Learned estimates of DFT results (not simulated directly):

| Compound | Space group | Case | Theory | Remark | Result |
|---|---|---|---|---|---|
| non-crystalline SiO2-Al2O3 (molar ratio 88.9:11.1) | - | - | ML-DFT-r2SCAN | a learned potential made the glass | estimated band gap Eg including band-tail states 5.0 eV |
| tetragonal CaSn2B4P2O16 | I-4, no. 82 | neutral O monovacancy (VO), O-rich | ML-r2SCAN+U | - | formation enthalpy 4.0 eV |